Throughout this document, values are a machine-learned model's estimates of what the named functional would produce, not calculations or measurements. Some random noise has been added.

The estimated HSE06 hybrid DFT number for the association energy (> 0 is attractive) for neutral pair from neutral constituents of the ruthenium-fluorine pair (Ru$_{\mathrm{i}}$–F$_{\mathrm{Te}}$) in zinc blende ZnTe is about 1.1 eV.
Turning to Bi(C)–O(C) in 4H-silicon carbide (P63mc, No. 186), the estimated HSE06 hybrid DFT complex binding energy for neutral defects (positive means attraction) amounts to about 0.0 eV.
The estimated HSE06 hybrid DFT data give the complex binding energy (neutral pair from neutral constituents, positive if bound) for the complex formed by Zn at an interstitial site and a Pd atom occupying a Ti lattice site in anatase TiO₂ as 4.0 eV.
Turning to Sb_{Ga}–Mnᵢ in zincblende GaP (F-43m), the estimated HSE06 hybrid DFT association energy (energy released on pairing) for neutral pair from neutral constituents amounts to about 0.6 eV.
